Estimates for ideal, clean interfaces

crystal & method & remark & W_sep [J m⁻²] \\
\hline
silver gallium selenide (110) with an YGa2(10-11) overlayer & ML-r2SCAN+rVV10 & this method failed a lab check: work of separation & 1.3 \\
aluminum diboride (10-12) with a PrMg2(111) overlayer & ML-r2SCAN+rVV10 & - & 2.99 \\